Approximate values from a learned model for known or invented materials.

We ran ML-r2SCAN+rVV10 on In2AsSe (P4/mmm) and found that its estimated bandgap is 0.0 eV. We ran ML-r2SCAN meta-GGA on Rb₄TiO₄ (C2/m) and found that its estimated bandgap is 3.3 eV. We ran ML-r2SCAN meta-GGA on TmIn₃Ni₄Ge₃ (P4mm) (remark: 4f levels left out) and found that its estimated bandgap is 0.0 eV. When K₂Cu₂Si₈O₁₉ (P2₁/m) is calculated with ML-r2SCAN meta-GGA, the estimated bandgap is 2.0 eV.